Within ML-r²SCAN and r²SCAN+rVV10, ZrSeP2 (#11) is found to have an εs of 16.6.
Bi2O2(C2O4) (#121) was studied in ML-HSE06 hybrid DFT, where its εs equals 38.2.